Ag2MoO4(111)/Ga2Te5(100) interface / ML-r²SCAN+rVV10 with HSE06 band edges / E_v(Ag2MoO4) - E_v(Ga2Te5) -0.05 eV
I-42m Ag2ZnSnS4(001) on F-43m ScPdSb(110) / ML-r²SCAN+rVV10 with HSE06 band edges / E_v(Ag2ZnSnS4) - E_v(ScPdSb) -1.32 eV
BaO(100)/hexagonal BN(0001) interface / ML-r²SCAN+rVV10 with HSE06 band edges / E_v(BaO) - E_v(BN) 2.73 eV
BaSrTi2O6(110) [perovskite (100)]/WSe2(0001) interface / ML-r²SCAN+rVV10 with HSE06 band edges / E_v(BaSrTi2O6) - E_v(WSe2) -1.66 eV
ZrSe3(001)/hexagonal Si3N4(0001) interface / ML-r²SCAN+rVV10 with HSE06 band edges / E_v(ZrSe3) - E_v(Si3N4) -0.02 eV
Sb2Te3(0001)/GaAs(111)B interface / ML-r²SCAN+rVV10 with HSE06 band edges / E_v(Sb2Te3) - E_v(GaAs) -0.46 eV
MgSiN2(010)/tetragonal ZrO2(001) interface / ML-r²SCAN+rVV10 with HSE06 band edges / E_v(MgSiN2) - E_v(ZrO2) 1.49 eV
Mg2Ge(111)/orthorhombic SrZrO3(010) interface, fit 2 / ML-r²SCAN+rVV10 with HSE06 band edges / E_v(Mg2Ge) - E_v(SrZrO3) 4.37 eV
Fm-3m YN(100) on P63/mmc InSe(0001) / ML-r²SCAN+rVV10 with HSE06 band edges / E_v(YN) - E_v(InSe) 1.11 eV
Cs2GeF6(110)/Al2TiO5(010) interface / ML-r²SCAN+rVV10 with HSE06 band edges / E_v(Cs2GeF6) - E_v(Al2TiO5) -2.58 eV
HfS3(001)/KAuO2(011) interface / ML-r²SCAN+rVV10 with HSE06 band edges / E_v(HfS3) - E_v(KAuO2) -0.41 eV
Pnnm RuP2(101) on Pnma MoO3(100) / ML-r²SCAN+rVV10 with HSE06 band edges / E_v(RuP2) - E_v(MoO3) 2.41 eV
cubic GaN(110)/Si2CN4(100) interface / ML-r²SCAN+rVV10 with HSE06 band edges / E_v(GaN) - E_v(Si2CN4) 0.21 eV
P-43m Cu3VSe4(110) on Fm-3m LiH(100) / ML-r²SCAN+rVV10 with HSE06 band edges / E_v(Cu3VSe4) - E_v(LiH) 0.78 eV
hexagonal ZnS(0001)B [4H polytype]/Ba2NF(0001) interface / ML-r²SCAN+rVV10 with HSE06 band edges / E_v(ZnS) - E_v(Ba2NF) -2.23 eV
MgGeP2(110)/rhombohedral BaTiO3(11-20) interface / ML-r²SCAN+rVV10 with HSE06 band edges / E_v(MgGeP2) - E_v(BaTiO3) 3.13 eV
C2/m Sc2Si2O7(110) on P42/mnm TiO2(101) / ML-r²SCAN+rVV10 with HSE06 band edges / E_v(Sc2Si2O7) - E_v(TiO2) -1.10 eV
Rb2PbCl6(110)/Si(110) interface / ML-r²SCAN+rVV10 with HSE06 band edges / E_v(Rb2PbCl6) - E_v(Si) -1.85 eV
Fm-3m NaF(100) on I-42d CuGaS2(110) / ML-r²SCAN+rVV10 with HSE06 band edges / E_v(NaF) - E_v(CuGaS2) -4.22 eV
MgSb2O6(001)/Ba2PCl(10-14) interface / ML-r²SCAN+rVV10 with HSE06 band edges / E_v(MgSb2O6) - E_v(Ba2PCl) -2.42 eV
CaHCl(001)/MnF2(101) interface / ML-r²SCAN+rVV10 with HSE06 band edges / E_v(CaHCl) - E_v(MnF2) -0.07 eV
Li3N(10-10)/ZnCr2O4(110) interface / ML-r²SCAN+rVV10 with HSE06 band edges / E_v(Li3N) - E_v(ZnCr2O4) 1.84 eV
YPO4(100)/CdTe(111)B interface, fit 2 / ML-r²SCAN+rVV10 with HSE06 band edges / E_v(YPO4) - E_v(CdTe) -3.68 eV
CsCl(110)/TiO2(100) [P4_2/mnm] interface, fit 2 / ML-r²SCAN+rVV10 with HSE06 band edges / E_v(CsCl) - E_v(TiO2) 0.79 eV